Surrogate-model predictions

crystal	space group	case	method	result
wurtzite ZnO	P63mc	N on O's site next to Te on O's site	ML-HSE06	binding energy of the -1 complex 0.1 eV
zinc-blende ZnS	F-43m	substitutional Ge on the Zn sublattice next to Re on the Zn site	ML-predicted HSE06	complex binding energy, Ge_Zn(+2) + Re_Zn(+1) → Ge_Zn–Re_Zn(+3) -0.7 eV